Calculated results with some random noise added

Task: estimate the approximate HSE result for B on Ge's site next to Si on Ge's site in diamond-cubic Ge (space group Fd-3m).
Answer: pair binding energy for n-type limit, E$_{F}$ = E$_{c}$ (energy cost of separating the pair) -0.23 eV